Estimates for ideal, clean interfaces

* Fm-3m Co₂MnAl (111)/Pm-3m PrMg (110): ML-estimated r2SCAN+rVV10 W_sep 3.21 J m⁻²
* P63/mmc Ta3AlC2(0001) on Fd-3m YPt2(110): ML-estimated r2SCAN+rVV10 W_sep 4.37 J m⁻²
* Im-3m V(110) on I4/mmm ZrH2(101): ML-estimated r2SCAN+rVV10 W_sep 3.38 J m⁻²
* P6/mmm TaB2(10-11) on Pnma SrCaSi(001): ML-estimated r2SCAN+rVV10 (remark: this method failed a lab check: work of separation) W_sep 1.82 J m⁻²
* I4₁/amd Mo₂N (001)/P-3m1 CaO₂H₂ (0001): ML-estimated r2SCAN+rVV10 (remark: this method failed a lab check: work of separation) W_sep 0.74 J m⁻²
* Fd-3m La₂Hf₂O₇ (110)/R-3 BaSnF₆ (10-10): ML-estimated r2SCAN+rVV10 W_sep 0.74 J m⁻²
* Pnma SrHfO₃ (010)/F-43m TiNiSn (100): ML-estimated r2SCAN+rVV10 W_sep 1.61 J m⁻²
* Pm-3m ErMg (110)/Fm-3m Rb₂TeCl₆ (100): ML-estimated r2SCAN+rVV10 (remark: this method failed a lab check: work of separation) W_sep 1.07 J m⁻²